## TiV intermetallic in Cmcm
ML-r2SCAN, quasi-harmonic to first order results
direction-averaged linear expansion coefficient α<sub>L</sub>(300 K) computed with the r2SCAN functional: 8.8 ppm/K

## Pd<sub>5</sub>Co<sub>6</sub> intermetallic in Immm
ML-r2SCAN, quasi-harmonic to first order results
direction-averaged linear expansion coefficient α<sub>L</sub>(300 K) computed with the r2SCAN functional: 12.9 ppm/K

## ordered NaTa<sub>0.25</sub>Nb<sub>0.75</sub>O<sub>3</sub> in R3
ML-DFT-r2SCAN results
average linear thermal expansion coefficient at 300 K: 13.3 ppm/K

## gadolinium niobium oxide GdNbO<sub>4</sub> in C2/c
ML-DFT-r2SCAN results
average linear thermal expansion coefficient at 300 K: 10.4 ppm/K

## Mn<sub>3</sub>Ge<sub>2</sub>B<sub>4</sub>OsRu<sub>3</sub> in C2/m
ML-r2SCAN, quasi-harmonic to first order results
direction-averaged linear expansion coefficient α<sub>L</sub>(300 K) computed with the r2SCAN functional: 8.8 ppm/K

## titanium silicide TiSi in Pnma
ML-DFT-r2SCAN results
average linear thermal expansion coefficient at 300 K: 8.1 ppm/K

## zirconium gallium gold carbide Zr<sub>3</sub>Ga<sub>8</sub>Au<sub>4</sub>C<sub>12</sub> in P-3m1
ML-r2SCAN, quasi-harmonic to first order results
direction-averaged linear expansion coefficient α<sub>L</sub>(300 K) computed with the r2SCAN functional: 7.3 ppm/K

## CsTa₂Al₃C₁₂ in I4mm
ML-DFT-r2SCAN results
average linear thermal expansion coefficient at 300 K: 6.2 ppm/K